Machine-learning estimates, not calculations

## Ni(111) on top of α-MoB-structured MoB(110)
surrogate r2SCAN+rVV10 results
remark: this method has passed no lab check, and failed one on pairs that react
interfacial work of separation: 4.3 J/m²

## Pd(111) on LiAlO2(100) (γ-LiAlO2 structure)
surrogate r2SCAN+rVV10 results
remark: this method failed a lab check: a work of adhesion's change between two substrates
interfacial work of separation: 0.7 J/m²

## Pt(111) on top of Co2Si-structured Ni2Si(210)
surrogate r2SCAN+rVV10 results
remark: this method has passed no lab check, and failed one on pairs that react
interfacial work of separation: 4.2 J/m²

## Pm-3m Ni3Ge(110) on P63mc InN(11-20)
surrogate r2SCAN+rVV10 results
remark: this method failed a lab check: work of separation
interfacial work of separation: 2.9 J/m²

## Pm-3m ScPd3(100) on I4/mcm RbN3(001)
surrogate r2SCAN+rVV10 results
remark: this method failed a lab check: work of separation
interfacial work of separation: 0.9 J/m²

## Pd3Sn(111)/Ta2Ni(211)
surrogate r2SCAN+rVV10 results
interfacial work of separation: 4 J/m²

## Pm-3m Ti3InN(100) on Pmn21 AgCd2GaS4(100)
surrogate r2SCAN+rVV10 results
remark: this method failed a lab check: work of separation
interfacial work of separation: 2 J/m²

## TiO2(110) (P42/mnm)/YI3(0001)
surrogate r2SCAN+rVV10 results
interfacial work of separation: 0.2 J/m²

## TiN(100)/ZrH2(101)
surrogate r2SCAN+rVV10 results
interfacial work of separation: 1.9 J/m²

## Sr2Nb5O9(001)/LaCuOSe(102)
surrogate r2SCAN+rVV10 results
remark: this method failed a lab check: work of separation
interfacial work of separation: 1.2 J/m²

## KAgO(101)/trigonal SiO2(10-10)
surrogate r2SCAN+rVV10 results
interfacial work of separation: 1.9 J/m²

## Ru(0001)/AgGaSe2(110)
surrogate r2SCAN+rVV10 results
remark: this method failed a lab check: work of separation
interfacial work of separation: 2 J/m²